Surrogate-model predictions

- HoTl(100)/PtGeSe(010): ML-estimated r2SCAN+rVV10 (remark: this method failed a lab check: work of separation) work of separation 2.75 J/m²
- Pt2Si(101)/Y2BiO2(101): ML-estimated r2SCAN+rVV10 work of separation 1.57 J/m²
- VTc(110)/Si2CN4(100): ML-estimated r2SCAN+rVV10 (remark: this method failed a lab check: work of separation) work of separation 2.17 J/m²
- PdCoO2(01-15)/Au(100): ML-estimated r2SCAN+rVV10 work of separation 2.19 J/m²
- Ir(001) bonded to LaPO4(001) (monazite structure): ML-estimated r2SCAN+rVV10 (remark: this method failed a lab check: a work of adhesion's change between two substrates) work of separation 0.94 J/m²
- V(111)/TaON(100): ML-estimated r2SCAN+rVV10 (remark: this method failed a lab check: work of separation) work of separation 3.03 J/m²
- LaRu2(110)/TbHg(100): ML-estimated r2SCAN+rVV10 work of separation 3.57 J/m²
- R-3m Bi2Te2S(0001) on Cmcm NaAlF4(010): ML-estimated r2SCAN+rVV10 work of separation 0.21 J/m²